Estimates, from a fitted model

# ML-estimated mean atomic volume [Å³/atom]; ML-estimated formation enthalpy per atom [eV/atom]; ML-estimated highest phonon frequency [meV]
Eu11Al3C8: 22.3, -0.33, 68
SrAl2Si3N4O4: 12.85, -2.4, 140
TbNb3Ag3Br3O15: 14.74, -1.6, 100
H8C2GeS2I2O4: 15.46, -0.63, 380
CeSiNi8Au4: 13.92, -0.27, 44
Ce4Te3Pt4: 25.9, -1.3, 20
AgSbC2N2Mn2F6: 15.27, -1.5, 180
LaAgSn: 26.3, -0.64, 21